# Learned estimates of DFT results for real and hypothetical materials

When RbY9Sc8BeO27 (P-1) is calculated with ML-r2SCAN, of the electrons alone, at long wavelengths, the refr. index is 2.0.
When La4Cu7P6 (Im-3m) is calculated with ML-r²SCAN, the CIELAB lightness is 73.
We ran ML-r²SCAN on ZrCrGe2 (P21/m) and found that its Js is 0.00 T.
When SrScCuAg (P4mm) is calculated with ML-r²SCAN, the interband part of Im ε(ω) at a photon energy of 0.5 eV is 69.
We ran ML-r2SCAN and HSE06 on AgSbNa2F8 (I422) and found that its ε0 − ε∞ is 3.5.
We ran ML-r²SCAN on Ag2AlBO4 (I-42m) and found that its me* (∥ ab) is 0.4 mₑ.
When amorphous Ge88Co12 oxynitride with 41% N is calculated with ML-r2SCAN+rVV10 (remark: a learned potential made the glass), the average cation coordination number is 4.3.
We ran ML-r²SCAN on SrGd2PtO5 (P4/mbm) and found that its maximum phonon gap is 137 cm-1.